ML-r2SCAN predicts that the Ge(111)/IrGa interface has an interface energy of 0.51 J/m².